README: all listed values are machine-learned estimates of what the stated method would give and should not be cited as calculations or measurements. Some random noise has been added.

According to estimated HSE06, the interstitial binding energy (relative to the existing neutral cluster and a distant neutral interstitial, positive if bound) for one boron atom in an interstitial position held at a vacancy with three B on neighbouring lattice sites in diamond-cubic Ge (Fd-3m) equals 4.5 eV.
The estimated HSE06 functional places the sequential binding energy (energy with which the preformed neutral cluster holds one further neutral interstitial) for an interstitial chromium atom held at a vacancy whose nearest neighbours include three As in diamond-cubic germanium at about 2.77 eV.
According to estimated r2SCAN, the relaxed work of separation (cost per unit area of detaching the film, with the impurity on the more favourable face) for Ag(111) on W-terminated WC(0001) (tungsten carbide structure) with chlorine at an areal density of 11.7 nm^-2 between them (remark: not checked against measurements) equals about 0.87 J m-2.
For a hydrogen–scandium defect pair (Hᵢ–Sc_{Si}) in diamond cubic Si (Fd3̄m), we find the estimated HSE06 pairing energy (neutral pair from neutral constituents, positive means attraction) to be about 2.6 eV.
In estimated r2SCAN+rVV10, the interfacial work of separation associated with an interface holding 4.7 atoms/nm² of sulfur between Ag(111) and Pd2Si(10-11) (Fe2P structure) (remark: this method has passed no lab check, and failed one on pairs that react) is 1.0 J m-2.
Next is the Se_Si substitutional defect located at the Si(111)/Zr5Si3 boundary (remark: an idealized interface), where estimated r2SCAN puts the dopant segregation energy at -2.2 eV.
